Estimated by a model fitted to DFT

With estimated r2SCAN+rVV10, we obtain for RbI(100) covered by FeNi(001) (remark: this method failed a lab check: work of separation) a work of separation of 0.3 J/m^2.
With estimated r2SCAN+rVV10, we obtain for Fm-3m Pb(100) on Pm-3m SrZrO3(110) (remark: this method failed a lab check: work of separation) a work of separation of 0.5 J/m^2.
With estimated r2SCAN+rVV10, we obtain for CdZnTe₂(100) [zincblende (110)] covered by Au(100) (remark: this method failed a lab check: work of separation) a work of separation of 1.1 J/m^2.
Calculations on SrSi₆N₈(100) covered by ZrN(100) with estimated r2SCAN+rVV10 (remark: this method failed a lab check: work of separation) yield a work of separation of 2.6 J/m^2.
Calculations on orthorhombic BaTiO₃(010) covered by Ag₂SeO₄(011) with estimated r2SCAN+rVV10 yield a work of separation of 1.3 J/m^2.
Calculations on Ag₃Sn(001) covered by CoPt(101) with estimated r2SCAN+rVV10 yield a work of separation of 2.6 J/m^2.
Calculations on Ni(001)/WO₃(001) with estimated r2SCAN+rVV10 (remark: this method failed a lab check: a work of adhesion's change between two substrates) yield a work of separation of 1.2 J/m^2.
With estimated r2SCAN+rVV10, we obtain for Pnma ThSe2(101) on Pn-3m Cu2O(110) a work of separation of 0.9 J/m^2.
Calculations on Ti₃SiC₂(0001) covered by Au(111) with estimated r2SCAN+rVV10 yield a work of separation of 4.3 J/m^2.
Calculations on RbLuSe₂(0001) covered by Ta₄N₅(100) with estimated r2SCAN+rVV10 (remark: this method failed a lab check: work of separation) yield a work of separation of 0.6 J/m^2.
With estimated r2SCAN+rVV10, we obtain for LiPb(101̄1) covered by W₂C(010) a work of separation of 2.6 J/m^2.
Calculations on Pd(111)/Mg-terminated MgB₂(0001) with estimated r2SCAN+rVV10 (remark: this method has passed no lab check, and failed one on pairs that react) yield a work of separation of 4 J/m^2.
Calculations on Pm-3m HoTl(111) on P63/mmc Ta4AlC3(0001) with estimated r2SCAN+rVV10 yield a work of separation of 3.2 J/m^2.
Calculations on VNi₃(001) covered by CrB₄(101) with estimated r2SCAN+rVV10 yield a work of separation of 4.8 J/m^2.
Calculations on PtSn₂(110) covered by MoGe₂(001) with estimated r2SCAN+rVV10 yield a work of separation of 2.1 J/m^2.
Calculations on Fm-3m HoS(100) on Fddd InOF(100) with estimated r2SCAN+rVV10 (remark: this method failed a lab check: work of separation) yield a work of separation of 2.5 J/m^2.
With estimated r2SCAN+rVV10, we obtain for HoTl(111) covered by Pd₁₃Te₃(111) a work of separation of 3.7 J/m^2.
Calculations on W₅Si₃(101) covered by NbIr(101) with estimated r2SCAN+rVV10 yield a work of separation of 4.7 J/m^2.
Calculations on TmNiSb(100) covered by AgAlSe₂(101) with estimated r2SCAN+rVV10 yield a work of separation of 1.4 J/m^2.
Calculations on P63/mmc Zr(0001) on R-3m PtCoO2(01-12) with estimated r2SCAN+rVV10 yield a work of separation of 4.5 J/m^2.
With estimated r2SCAN+rVV10, we obtain for MgAl₂C₂(0001) covered by CdBr₂(0001) a work of separation of 0.3 J/m^2.
Calculations on P63/mmc Pt2Si3(0001) on Fmmm Rb2P3(111) with estimated r2SCAN+rVV10 (remark: this method failed a lab check: work of separation) yield a work of separation of 1 J/m^2.
Calculations on Nb₃Sn(100) covered by ZrB₂(112̄0) with estimated r2SCAN+rVV10 yield a work of separation of 4.6 J/m^2.
Calculations on MgGeP₂(001) covered by Cu₂ZnGeTe₄(001) with estimated r2SCAN+rVV10 yield a work of separation of 1.1 J/m^2.